Properties predicted by machine learning (not first-principles results)

ML-RPBE gives the (010) surface of La5Zn (Pnma) an E_ads(N) from RPBE of -2.4 eV.

ML-DFT (r2SCAN) predicts that VTc2Se4 (P1) has a shear elastic modulus of 33 GPa.

ML-r²SCAN+rVV10 predicts that a Ti (0001)/V-terminated VB2 (0001) stack (remark: this method failed a lab check) has a work of separation W_sep of 5.2 J/m^2.

ML-r²SCAN+rVV10 gives the C49 ZrSi2 (010)/cubic BaZrO3 (100) interface (remark: this method failed a lab check) a work of separation W_sep of 1.7 J/m^2.

ML-DFT (r2SCAN) gives HfGeNOF9 (P213) an ε_elec from r2SCAN of 2.2.

ML-r²SCAN with HSE06's shift predicts that amorphous Ga67B26Ti7 oxide (remark: a learned potential made the glass; this method failed a lab check) has an estimated Tauc gap energy E_T of 4.3 eV.

ML-r²SCAN+U gives Fe2SO6 (P321) a conduction-band effective mass of 10 m_e.

ML-DFT (r2SCAN) gives TiTaCu6 (P4/mmm) an estimated E_g of 0.0 eV.

ML-r²SCAN+rVV10 predicts that a-Sb0.66Te0.18Si0.11S0.05 (remark: a learned potential made the glass) has a mass density ρ_m of 5.6 g/cc.

ML-DFT (r2SCAN) gives Hf4GaC3(10-10) surface (P6_3/mmc) a work function of 3.5 eV.

ML-DFT (r2SCAN) gives BaSrNiSi (Amm2) a shear elastic modulus of 14 GPa.

ML-DFT (r2SCAN) predicts that YCo2Ga3 (P-1) has an estimated E_g of 0.0 eV.

ML-RPBE gives YMnSn2(100) surface (C2/m) an E_ads(N) from RPBE of -0.7 eV.

ML-r²SCAN+rVV10 with HSE06 band edges predicts that hexagonal PbI2 (0001) [4H polytype]/orthorhombic YCuS2 (101), coincidence cell 2 has a valence band offset (PbI2 relative to YCuS2) of -1.1 eV.

ML-DFT (r2SCAN) predicts that a-Al0.53Ge0.37Ta0.1O1.78 (remark: a learned potential made the glass) has an ε_s of 9.

ML-DFT (r2SCAN) predicts that a crystalline NbTi gate electrode on HfO2 (remark: a learned potential made the glass) has an unrelaxed W_sep of 3.8 J/m^2.

an ML model of the study of a defect (r²SCAN+rVV10, against HSE06's band edges) gives an interstitial Cu atom in GeSi2 (P-3m1) (remark: further charges may be stable) a defect formation enthalpy at mid-gap E_F under the growth conditions most favourable to the defect of 1.5 eV.

ML-r²SCAN+rVV10 predicts that a-S0.42Sb0.3Ba0.16Si0.12 (remark: a learned potential made the glass) has an energy of formation from the elements of -0.8 eV per atom.

ML-HSE06, on the structure from r²SCAN+rVV10 gives Ce2TeSe2 (R-3m) a high-frequency dielectric constant (HSE06) of 6.6.

ML-DFT (r2SCAN) gives W3SiC (Cmcm) a resistivity ρ at 300 K of 56 μΩ-cm.

ML-DFT (r2SCAN) predicts that InGa5S6 (Cm) has a K_0 of 26 GPa.

ML-DFT (r2SCAN) gives Rb3NaLu4F16 (Cm) a K_0 of 61 GPa.

ML-r²SCAN+rVV10 gives a Pt (111)/Ti2N (110) stack (remark: this method failed a lab check) a work of separation W_sep of 4.8 J/m^2.

ML-r²SCAN+rVV10 predicts that Ba3Ag2Sb4 (C2/m) has a Drude plasma frequency of 1.3 eV.

an ML model of a dielectric-dependent hybrid + SOC predicts that a β-AlGaO3/β-Al1.5Ga0.5O3 heterostructure, pseudomorphic on β-Ga2O3(010) (remark: this method failed a lab check) has a valence band offset (β-AlGaO3 relative to β-Al1.5Ga0.5O3) of 0.1 eV.

ML-r²SCAN+rVV10 gives amorphous Ti29Si28Se24Zn19 oxide (remark: a learned potential made the glass) a mass density ρ_m of 3.6 g/cc.

ML-r²SCAN+rVV10 with HSE06 band edges gives pyrochlore Gd2Sn2O7 (110)/rock-salt NaI (100), coincidence cell 2 (remark: 4f levels left out) a valence band offset (Gd2Sn2O7 relative to NaI) of -1.2 eV.

ML-r²SCAN+rVV10 gives amorphous hafnium silicon oxynitride (Hf0.7Si0.3O1.769N0.154) (remark: a learned potential made the glass) a mass density ρ_m of 7.4 g/cc.

ML-DFT (r2SCAN) predicts that ScHfCN (R3m) has a K_0 of 220 GPa.

ML-DFT (r2SCAN) predicts that BAl3N4 (Pmc2_1) has a shear elastic modulus of 155 GPa.

ML-r²SCAN+rVV10 gives Fr2SrZnAt6 (P21/c) a formation enthalpy of -1.3 eV per atom.

ML-DFT (r2SCAN) predicts that ordered CrSn1.5Ge4.5Ru3 (P2_1/m) has an estimated E_g of 0.0 eV.